ScAsRh₃Au₃ in Pmmm
functional: ML-r2SCAN
lowest Drude plasma frequency: 2.70 eV

Cu₂Co₃Ga in P6₃/mmc
functional: ML-r2SCAN
lowest Drude plasma frequency: 4.85 eV